| Formula | Symmetry | Case | Theory | Result |
|---|---|---|---|---|
| Cs2AlVS4 | Fddd | Cs migration by the vacancy mechanism, charge: 1, path: the easiest | ML-r²SCAN+rVV10 on a learned potential's paths | migration barrier 0.55 eV |
| TlCu3Ti2S5 | Cmcm | - | ML-r²SCAN, over all directions | mean electron mass 1.43 electron masses |
| Sr2TiIrO6 | Fm-3m | - | ML-HSE06 | estimated band gap 0.00 eV |
| tetragonal C(F₃)₂ | #82 | - | ML-r²SCAN | electronic permittivity 1.86 |
| tetragonal Ba₃SrTe₄O₁₆ | #85 | - | ML-r²SCAN | electronic permittivity 3.39 |
| MgCoZn | Imma | - | ML-r²SCAN | bulk modulus 98 GPa |
| TaSn2 on InP(001) | - | - | ML-r²SCAN | interface energy 0.75 J/m² |
| YRhV | Pnma | (101) surface | an ML model of the study of adsorption in HSE06 (starting from r²SCAN's structures) | adsorption energy of H by HSE06 -0.99 eV |
| Al-doped Au at 400 K | - | - | ML-r²SCAN | free energy of segregation to grain boundaries -0.28 eV |
| ScAl2F9 | P-3m1 | - | ML-r²SCAN | mean lattice thermal conductivity with one isotope of each element at 300 K by the Boltzmann equation in r2SCAN 7.2 W/(m K) |
| triclinic BaHfP₂ | #2 | - | ML-r²SCAN+rVV10 | bulk modulus 72 GPa |
| RuAl(110) bonded to LiF(110) | - | - | ML-r²SCAN+rVV10 with HSE06 band edges | electron barrier 5.74 eV |